# ML estimates for known or invented materials (not calculations)

[ML-HSE06] Np₂H₂TeS (P3̄m1, no. 164), (0001) slab, from the bulk band edges: ionization energy = 5.4 eV
[ML-HSE06] BiCl₃ (Pnma, no. 62), (101) slab, from the bulk band edges: ionization energy = 8.5 eV